At the ML-DD-r²SCANH with spin-orbit coupling level, Ta2Cu3Cs3S8 [R3m, #160] shows an excess of the least direct gap over the band gap by DD-r2SCANH of 0.12 eV. According to ML-r²SCAN, SrPO3 [P-1, #2] has an elastic constant (C33) of 89 GPa. According to ML-HSE06, a substitutional N impurity at the Te site in ThAuKTe3 [Cmcm, #63] (remark: further charges may be stable) has a transition level below conduction band (0/-1) of 1.5 eV. At the ML-r²SCAN level, Sc3Al2 [P4/mbm] shows a daylight through a 10 nm film of 43 %. According to ML-r²SCAN+rVV10, melt-quenched amorphous B0.73H0.27 (mass density 2.296 g cm⁻³) (remark: a learned potential made the glass) has a mean bond length of 1.75 Å. According to ML-r²SCAN, W3V2O14 [Cm, #8] has a birefringence of 0.34. At the ML-r²SCAN+rVV10 level, the potassium bromide (110)–indium (101) interface (remark: this method failed a lab check) shows a contact angle of 116 degrees. According to ML-r²SCAN + SOC, C4H14O8As2Zn [C2/c, #15] has a conduction spin splitting coefficient α of 0.000 eV Å. According to ML-r²SCAN+rVV10, Bi2LaRb2 [C2/c, #15] has a states at Fermi level with spin-orbit coupling of 0.31 per eV per atom. According to ML-r²SCAN+rVV10, C2H6NaN4O4As [Fdd2] has a Debye temperature of the mean phonon frequency of 1844 K. At the ML-r²SCAN+U level, Mn4Ca8Ba5O21 [P4/m, #83] shows a vibrational free energy (200 K) of 45 meV/atom. At the ML-r²SCAN level, Zn2HgMnS4 [I-42m, #121] (at a temperature of 300 K) shows a frequency below which heat is carried (50%) of 35 cm-1.